None of the values below was calculated or measured; each is a machine-learned estimate of what the named method would yield. Some random noise has been added.

The value we adopt for the estimated r2SCAN interface segregation energy of the Nb interstitial at the junction of Hf (hcp) and Ge(001) (remark: an idealized interface) is -3.90 eV.
As for the Os/Si(111) heterointerface hosting one Mg atom in place of a host Si atom (remark: an idealized interface), the segregation energy (minimum dopant energy over interface sites minus its energy within the semiconductor) with estimated r2SCAN comes out at about -3.5 eV.
For reference, the estimated r2SCAN energy of segregation (dopant at the optimal interface site minus dopant in the semiconductor) for alpha-FeSi$_{2}$ on Si(001) with interstitial O at the interface (remark: an idealized interface) is -0.46 eV.
Turning to an interstitial Fe atom located at the Si(110)/AuZn boundary (remark: an idealized interface), the estimated r2SCAN interfacial segregation energy amounts to -1.45 eV.
Question: For interstitial Hf placed at the ZrVSi-on-Ge(110) interface (remark: an idealized interface), what is the segregation energy per dopant atom in estimated r2SCAN? Answer: about -3.83 eV.
